According to ML-r2SCAN+rVV10 with HSE06 band edges, interstitial H in Zn3Al2Te6 (R3) (in the growth that favours it most) (remark: further charges may be stable) has a formation energy with Fermi level in mid gap of 1.44 eV.

At the ML model of the study of a defect (r2SCAN+rVV10, against HSE06's band edges) level, interstitial hydrogen (H_i) in AcSbTe3 (R3m, rhombohedral) (remark: further charges may be stable) shows a defect's formation energy in mid-gap, under the growth that favours it of 1.50 eV.

According to ML-r2SCAN+rVV10 with HSE06 band edges, Co on La's site in La2Te3 (Imm2) (in the growth that favours it most) (remark: further charges may be stable) has a formation energy with Fermi level in mid gap of 2.02 eV.

According to ML-r2SCAN with HSE06 band edges, a zirconium atom occupying an aluminum lattice site (ZrAl) in indium aluminum arsenide (InAl2As3) (Cc, monoclinic) (in the growth limit that most favours this defect) (remark: further charges may be stable) has a formation energy with Fermi level in mid gap of 1.97 eV.